# Learned estimates of DFT results for real and hypothetical materials

[ML-r²SCAN+rVV10] SrH2(001) [Pnma]/BaAgSb(0001) [P6_3/mmc], fit 2: interfacial dipole = 0.61 eV
[ML-r²SCAN+rVV10] Pm-3m PdCu3(100) on Pm-3m YMg(100): CPD = 1.78 eV
[ML-r2SCAN] YCo4Al (space group P6/mmm): maximum sphere-projected spin moment = 1.87 μB
[ML-r²SCAN+rVV10] tetragonal Tl7Bi3C2 (space group I4/mmm, #139): imaginary part of the dielectric constant due to interband transitions at 1.5 eV = 27.6
[ML-HSE06] monoclinic Sr2Ca3P4 (space group P2_1/c, #14): Δn = 0.054
[ML-r2SCAN] hexagonal CaLaZn4 (space group P6/mmm, #191): volume-specific absorption cross-section σ_abs/V of a small sphere in H₂O (700–1350 nm) = 5.81 μm²/μm³
[ML-r2SCAN] tetragonal Ni3Fe3Ag2 (space group P4_122, #91): elastic stiffness C33 = 207 GPa
[ML-r2SCAN] orthorhombic PrInS3 (space group Pnma, #62): phonon contribution to the Helmholtz free energy (T = 50 K) = 33.0 meV atom⁻¹
[ML-r²SCAN+rVV10] triclinic Sr2CaSnS4 (space group P-1, #2): electron effective mass for density of states calculations = 0.78 m₀
[ML-r2SCAN] monoclinic CsTi6O6N3 (space group Cm, #8): total magnetic moment per atom = 0.000 μB per atom
[ML-r2SCAN] monoclinic CsRbSr2C2O6F2 (space group P2_1, #4): maximum effective transverse piezoelectric stress constant of a clamped thin film = 0.101 C m⁻²
[ML-r2SCAN] Cu2Zn (space group Cmmm): Poisson's ratio ν = 0.356
[ML-r2SCAN] orthorhombic PdAs2O6 (space group Pmna, #53): frequency of the most intense IR-active phonon = 733 cm-1
[ML-r²SCAN+U] Ca4La2Mo3O15 (space group P21/c): spacing of the two lowest conduction bands in the spin channel of the CBM = 0.01 eV
[ML-r2SCAN] monoclinic Sc4P9Au3N2 (space group C2/m, #12): imaginary part of the dielectric constant due to interband transitions at 1.5 eV = 10.4
[ML-r2SCAN] orthorhombic MnCoIrPt (space group Pmmm, #47): mean sound velocity vm = 2.99 km s⁻¹